Estimates from a network trained on simulations:

With ML-DFT (r2SCAN), we obtain for NaLi7Y8In8Bi8 [P6_3/mmc, #194] an estimated band gap E_g of 0.00 eV.
With ML-DFT (r2SCAN), we obtain for amorphous SiO2/HfO2 with an oxide layer of 75% B and 25% Ca (remark: a learned potential made the glass; this method failed a lab check; the HfO2 is largely crystalline) a Vth change of -0.463 V.
Calculations on Ba6Y3In5SnSe20 [P3m1, #156] with ML-r2SCAN+rVV10 yield a shear elastic modulus of 18.1 GPa.
With ML-r2SCAN+rVV10, we obtain for K3Sr3ScP4 [P63mc] a hole effective mass of 1.32 m_0.
With ML-DFT (r2SCAN), we obtain for a Re3Sb electrode on a-Al2O3, interfacial oxygen 2 nm⁻² (remark: a learned potential made the glass) an unrelaxed interfacial separation energy per unit area of 0.93 J m⁻².
Calculations on CaCoAgGe [P4/nmm, #129] with ML-DFT (r2SCAN) yield a bulk modulus of 62 GPa.
With ML-r2SCANh, we obtain for Ba2Zr10Hg3O25 [P-1, #2] a total (electronic + ionic) dielectric constant of 22.9.
Calculations on yttrium tantalate (010) covered by palladium (001) with ML-r2SCAN+rVV10 with HSE06 band edges yield an n-type SBH of 1.70 eV.
With an ML model of a dielectric-dependent hybrid + SOC, we obtain for the interface of PbZr0.25Sn0.75O3 with barium stannate, (001) orientation, at the in-plane lattice constant of KTaO3 (remark: this method failed a lab check) a valence band offset of PbZr0.25Sn0.75O3 with respect to BaSnO3 of 1.16 eV.
Calculations on Pm-3m ScRh3(111) on Im-3m W(110) with ML-r2SCAN+rVV10 (remark: this method failed a lab check) yield a W_sep of 5.43 J m⁻².
With ML-r2SCAN, quasi-harmonic to first order, we obtain for Ca2ZrO4 [Pbca, #61] a r2SCAN-calculated average linear thermal expansivity at T = 300 K of 8.1 ppm/K.
With ML-r2SCAN+rVV10, we obtain for La4Sb2AsS [P2/m] an estimated band gap E_g of 0.00 eV.
With ML-r2SCAN+rVV10, we obtain for YI2Cl [C2/m] a hole effective mass of 1.23 m_0.
With ML-hybrid DFT (HSE06), we obtain for NaVF6 [R-3, #148] an estimated band gap E_g of 5.20 eV.
Calculations on LaSn2OsRu8Rh [I-4m2] with ML-r2SCAN, quasi-harmonic to first order yield a r2SCAN-calculated average linear thermal expansivity at T = 300 K of 7.7 ppm/K.
With ML-r2SCAN+rVV10, we obtain for barium sulfate (001) covered by palladium (001) (remark: this method failed a lab check) a W_sep of 0.61 J m⁻².